{"formula": "cubic Ru-Zn-Al compound RuZnAl2", "sg": "Fm-3m", "xc": "ML-DFT (LDA)", "shear modulus [GPa]": 52}
{"formula": "Cd8Hg2TeSe9", "sg": "C2", "xc": "ML-DFT (r2SCAN)", "shear modulus [GPa]": 14.9}